Mn14IrPt (No. 123) / ML-r²SCAN / cohesive energy with spin-orbit coupling: 3.76 eV/atom
TaCo5Mo4 (No. 123) / ML-r²SCAN / interband ε2 (2 eV): 30.2